Rough figures, taken from calculations and perturbed at random

At the approximate DFT-HSE06 level, the vacancy-Sc pair (V_O–Sc_Hf) in polar orthorhombic hafnium oxide (#29) shows a transition level below conduction band (-1/-3) of 0.43 eV.

According to approximate DFT-HSE06, the O-O pair (O_N–O_N) in wurtzite aluminum nitride (#186) has a transition level below conduction band (0/-2) of -0.11 eV.